Learned estimates of DFT results for possibly hypothetical materials (not calculations):

| Formula | Space group | Theory | High-frequency dielectric constant (HSE06) |
|---|---|---|---|
| palladium dioxide | P4$_{2}$/mnm, no. 136 | ML-HSE06, on the structure from B3LYP | 12.8 |